Machine-learning estimates for possibly hypothetical materials (not calculations).

| Compound | Symmetry | Theory | Interband ε2 (5 eV) |
|---|---|---|---|
| La2Pd2Tc | Immm | ML-DFT-r2SCAN | 8.25 |
| scandium magnesium gold antimonide Sc₂MgAu₃Sb₄ | P4̄m2 | ML-r2SCAN+rVV10 | 6.53 |
| neodymium zinc silicide NdZn₂Si₂ | I4/mmm | ML-DFT-r2SCAN | 8.6 |
| tungsten rhodium germanide WRhGe | P4/nmm | ML-DFT-r2SCAN | 12.1 |
| Y₅Th₃Bi₂Te₂As₄ | P4mm | ML-DFT-r2SCAN | 10.1 |
| YZrGeN | P6̄m2 | ML-DFT-r2SCAN | 6.86 |
| Ba₂Zn₆CuAs₂Pd₁₁ | I4/m | ML-DFT-r2SCAN | 5.25 |
| MgHfZnCu intermetallic | Pmmm | ML-DFT-r2SCAN | 8.8 |
| Zr3MnSi4Ir4 | Pnma | ML-DFT-r2SCAN | 10.4 |
| PtPd₃Zn₂ intermetallic | Cmmm | ML-DFT-r2SCAN | 5.39 |
| Lu₂CoAuZn intermetallic | P4/mmm | ML-DFT-r2SCAN | 6.32 |
| HfAlCo₄ intermetallic | F4̄3m | ML-DFT-r2SCAN | 9.6 |
| Ag₃Zn₄ intermetallic | R3̄ | ML-DFT-r2SCAN | 2.87 |
| CaGa2 | P63/mmc | ML-DFT-r2SCAN | 5.21 |
| hafnium dihydride (HfH₂) | Fm3̄m | ML-DFT-r2SCAN | 5.93 |
| Tb3Pd3Ga8 | Immm | ML-DFT-r2SCAN | 8.48 |
| Mg4IrPt15 | P4/mmm | ML-DFT-r2SCAN | 5.21 |
| holmium nickel phosphide HoNi₅P₂ | Immm | ML-DFT-r2SCAN | 7.09 |
| Pt₇SnGa₂ intermetallic | I4/mmm | ML-DFT-r2SCAN | 6.61 |
| Sc₃B₂Mo | Immm | ML-DFT-r2SCAN | 8.34 |
| TiCo₅Zn₂ intermetallic | I4/mmm | ML-DFT-r2SCAN | 6.89 |
| La₆CuGa₅ intermetallic | Cmmm | ML-DFT-r2SCAN | 6.78 |
| ZrCoGa2 | Cmcm | ML-DFT-r2SCAN | 11.9 |
| SrCu₂Mg₃ intermetallic | P6/mmm | ML-DFT-r2SCAN | 2.69 |
| Mn14Nb3BAs8 | I4/mmm | ML-DFT-r2SCAN | 9.5 |
| Y₂Fe₇Rh intermetallic | Pm3̄n | ML-DFT-r2SCAN | 6.84 |
| Ca₃La₅TmPt intermetallic | Cm | ML-DFT-r2SCAN | 3.93 |
| scandium nickel silicide ScNi₃Si₇ | R3̄c | ML-DFT-r2SCAN | 12.8 |
| Ca3YAl5Ag11 | P3 | ML-DFT-r2SCAN | 4.38 |
| molybdenum copper phosphide MoCuP₂ | P6₃/mmc | ML-DFT-r2SCAN | 13.1 |
| Sb₃GeS₆ | P6₃22 | ML-DFT-r2SCAN | 9.6 |
| Ca₂Zr₃Zn₄Ga₆ intermetallic | Pmm2 | ML-DFT-r2SCAN | 9.6 |